Estimated by a model fitted to DFT

crystal	space group	case	functional	remark	result
α-quartz silicon(IV) oxide	P3₂21	F interstitial defect complexed with a Na interstitial defect	ML-HSE06	shallow levels aren't counted	transition level above valence band (+1/0) 0.89 eV
hafnium zirconate	Pc	K substitutional on Hf complexed with a Hf vacancy defect, ordered alloy structure	estimated HSE06	shallow levels aren't counted	transition level above valence band (-3/-5) 2.24 eV